Compound	Space group	System	Method	Remark	Result
NiMn$_3$O$_8$·4H$_2$O	P$\bar{1}$	H vacancy defect, under the most favorable growth conditions for the defect	ML-r2SCAN with HSE06 band edges	further charges may be stable	formation energy with Fermi level in mid gap 1.68 eV
Pt$_2$ZrSn	Pm	-	ML-r2SCAN+rVV10	-	shear modulus 51 GPa
film of Nb$_3$Ge on Cd$_2$SeTe(001)	-	-	ML-r2SCAN with HSE06 band edges	this method failed a lab check	electron barrier 0.12 eV
1L GeSe on a Pt(111) electrode	-	-	ML-r2SCAN+rVV10	-	unrelaxed work of separation 2.17 J/m²
Nb$_2$VMo$_3$C$_3$	P$\bar{3}$m1	-	ML-r2SCAN	-	shear modulus 148 GPa
Y(TeO$_3$)Cl	Pnma	(001) facet, from the bulk band edges	ML-r2SCAN	-	ionization potential 7.24 eV
Im$\bar{3}$m Fe(110) deposited on P$\bar{3}$m1 SnSe$_2$(0001)	-	-	ML-r2SCAN+rVV10	this method failed a lab check	work of separation 2.42 J/m²
β-Al1.25Ga0.75O3/β-Al1.25In0.5Ga0.25O3 on β-Al0.25In0.25Ga1.5O3(−201)	-	-	an ML model of a dielectric-dependent hybrid + spin-orbit coupling	this method failed a lab check	electron barrier from the first layer into the second -0.32 eV